ML-r2SCAN predicts that the (10-10) facet of In2Nb4N3 (space group P-6m2) has a surface energy of 1.61 J/m².

ML-PBEsol gives the (0001) surface of Bi5Sb3Sc (space group P63/mcm) a surface energy of 0.30 J/m².

ML-HSE06 predicts that FeCuPt2O6 (space group P-6m2) has an electronic permittivity of 8.2.

an ML model of a dielectric-dependent hybrid+SOC predicts that SrZrO3/KTa0.5Nb0.5O3 on KTaO3(001) (remark: this method failed a lab check) has a hole barrier from the first layer into the second of -0.34 eV.

ML-r2SCAN+rVV10 gives Zn0.54Ge0.31Ga0.08Si0.07O1.42 glass (remark: a learned potential made the glass) a formation energy of -1.80 eV/atom.

ML-r2SCAN+rVV10 gives amorphous Ga71In21Sn8 oxide (remark: a learned potential made the glass) a Young's modulus of 119 GPa.

ML-HSE06+SOC predicts that the ZnSe1−xTex (x = 0.3125)/Zn0.875Cd0.125S0.3125Se0.6875 heterojunction, pseudomorphic on ZnSe(110) (remark: this method failed a lab check) has a hole barrier from the first layer into the second of 0.74 eV.

ML-r2SCAN with HSE06 band edges gives V_Ag in AgPaO3 (space group Pnma) (remark: further charges may be stable) a transition level above valence band (0/-1) of 0.53 eV.